Surrogate-model predictions

Pnma TiB(101) on Pnma ThSe2(001) by estimated r²SCAN+rVV10 (remark: this method failed a lab check: work of separation) => work of separation 2.37 J/m²
RuAl(110) deposited on Ti5Se4(100) by estimated r²SCAN+rVV10 => work of separation 1.85 J/m²
La(111) bonded to Si-terminated Ti3SiC2(0001) (312 MAX structure) by estimated r²SCAN+rVV10 (remark: this method has passed no lab check, and failed one on pairs that react) => work of separation 3.31 J/m²
CoB(210) deposited on Sb2S3(101) by estimated r²SCAN+rVV10 (remark: this method failed a lab check: work of separation) => work of separation 1.38 J/m²
InSe(0001) (P-6m2) deposited on Na2S(111) by estimated r²SCAN+rVV10 => work of separation 0.23 J/m²
Ca(111) bonded to NaTaO3(001) (orthorhombic perovskite structure) by estimated r²SCAN+rVV10 (remark: this method failed a lab check: a work of adhesion's change between two substrates) => work of separation 1.61 J/m²
V(110) bonded to BaWO4(001) (scheelite structure) by estimated r²SCAN+rVV10 (remark: this method failed a lab check: a work of adhesion's change between two substrates) => work of separation 1.71 J/m²
Fm-3m NbN(100) on I4/mcm RbN3(001) by estimated r²SCAN+rVV10 (remark: this method failed a lab check: work of separation) => work of separation 0.71 J/m²
P63/mmc V2AlC(0001) on I4/mmm Tb2O2Te(103) by estimated r²SCAN+rVV10 (remark: this method failed a lab check: work of separation) => work of separation 2.3 J/m²
CoAl(110) bonded to TiO2(001) (anatase structure) by estimated r²SCAN+rVV10 (remark: this method failed a lab check: a work of adhesion's change between two substrates) => work of separation 1.4 J/m²
TiSb2(101) deposited on SnSe2(0001) by estimated r²SCAN+rVV10 (remark: this method failed a lab check: work of separation) => work of separation 0.87 J/m²
Li(110) bonded to MoB(110) (α-MoB structure) by estimated r²SCAN+rVV10 (remark: this method has passed no lab check, and failed one on pairs that react) => work of separation 2.44 J/m²